Estimated by a model fitted to DFT

surrogate HSE06 gives W at a site normally held by Zr in the first coordination shell of Al on the Zr sublattice in monoclinic ZrO2 (space group P21/c) (remark: shallow levels aren't counted) a transition level above valence band (+2/+1) of 0.53 eV.
ML-predicted HSE06 predicts that a vacancy on the Zr site next to an extra, interstitial N atom in Hf0.5Zr0.5O2 in hafnia's polar orthorhombic form, with Hf and Zr in alternate (001) planes (remark: shallow levels aren't counted) has a -2/-3 level relative to the VBM of 3.21 eV.
surrogate HSE06 predicts that substitutional As on the In site and Y substituting for In on neighbouring sites in zinc-blende InP (space group F-43m) has a reaction energy gain for As_In(+1) + Y_In(0) → As_In–Y_In(+1) of 0.16 eV.
estimated HSE06 gives P substituting for Sc next to interstitial O in cubic Sc2O3 (space group Ia-3) (remark: shallow levels aren't counted) an energy of the -2/-4 transition above the valence band top of 5.44 eV.